Estimated by a model fitted to DFT

When a film of YMg(100) on BaO2(001) is calculated with ML-estimated r²SCAN+rVV10 (remark: this method failed a lab check: work of separation), the work of separation is 7.61 J/m². When a film of rhombohedral GeTe(11-20) on SnS(100) is calculated with ML-estimated r²SCAN+rVV10, the work of separation is 0.41 J/m². We ran ML-estimated r²SCAN+rVV10 on Co(0001) on top of VC(110) (remark: this method has passed no lab check, and failed one on pairs that react) and found that its work of separation is 4.72 J/m². We ran ML-estimated r²SCAN+rVV10 on a film of ThN(110) on SiO2(110) [I-42d] (remark: this method failed a lab check: work of separation) and found that its work of separation is 2.68 J/m². When a film of Cu2CdGeTe4(001) on KCl(110) is calculated with ML-estimated r²SCAN+rVV10, the work of separation is 0.34 J/m². We ran ML-estimated r²SCAN+rVV10 on Hf(0001) on top of NiSi(011) (remark: this method has passed no lab check, and failed one on pairs that react) and found that its work of separation is 4.25 J/m². We ran ML-estimated r²SCAN+rVV10 on a film of Hf3Si2(110) on WTe2(001) and found that its work of separation is 1.82 J/m². We ran ML-estimated r²SCAN+rVV10 on a film of TiGa3(101) on Pr2O2S(0001) (remark: this method failed a lab check: work of separation) and found that its work of separation is 1.29 J/m². When a film of HoMg(110) on Zr2Se(100) is calculated with ML-estimated r²SCAN+rVV10, the work of separation is 1.78 J/m². When a film of Fe3O4(111) on Cu2O(111) is calculated with ML-estimated r²SCAN+rVV10 (remark: this method failed a lab check: work of separation), the work of separation is 1.87 J/m². We ran ML-estimated r²SCAN+rVV10 on P-6m2 MoP(10-11) on R-3c TeO3(0001) (remark: this method failed a lab check: work of separation) and found that its work of separation is 4.55 J/m². When P4/mcc NbTe4(111) on Fd-3m SrPd2(111) is calculated with ML-estimated r²SCAN+rVV10, the work of separation is 1.94 J/m². When a film of Pt2Si(101) on AlInAs2(100) [zincblende (110)] is calculated with ML-estimated r²SCAN+rVV10 (remark: this method failed a lab check: work of separation), the work of separation is 1.49 J/m². We ran ML-estimated r²SCAN+rVV10 on Fm-3m LiBr(110) on Fm-3m K2Se(111) and found that its work of separation is 0.19 J/m². When a film of LaCuO2(01-12) on TiPtGe(110) is calculated with ML-estimated r²SCAN+rVV10, the work of separation is 1.67 J/m². When a film of Tm(10-10) on NaMgF3(101) is calculated with ML-estimated r²SCAN+rVV10 (remark: this method failed a lab check: work of separation), the work of separation is 0.96 J/m². We ran ML-estimated r²SCAN+rVV10 on Cmcm NiB(111) on Fm-3m CaF2(110) (remark: this method failed a lab check: work of separation) and found that its work of separation is 0.49 J/m². We ran ML-estimated r²SCAN+rVV10 on a film of RbF(100) on KAlF4(001) and found that its work of separation is 0.24 J/m². When Pm-3m BaNbO3(110) on Pm-3m LuMg(110) is calculated with ML-estimated r²SCAN+rVV10, the work of separation is 2.05 J/m². We ran ML-estimated r²SCAN+rVV10 on a film of HfH2(112) on Ta(100) and found that its work of separation is 3.73 J/m². When a film of YPt2(100) on Fe3Si(100) is calculated with ML-estimated r²SCAN+rVV10, the work of separation is 4.1 J/m². We ran ML-estimated r²SCAN+rVV10 on Fm-3m Co2MnGa(110) on P63/mmc Mo2GaC(0001) and found that its work of separation is 5 J/m². When Nb(110) on MoO2(100) (tugarinovite structure) is calculated with ML-estimated r²SCAN+rVV10 (remark: this method has passed no lab check, and failed one on pairs that react), the work of separation is 3.15 J/m². We ran ML-estimated r²SCAN+rVV10 on a film of Ag3Sn(100) on Ca(110) and found that its work of separation is 1.81 J/m².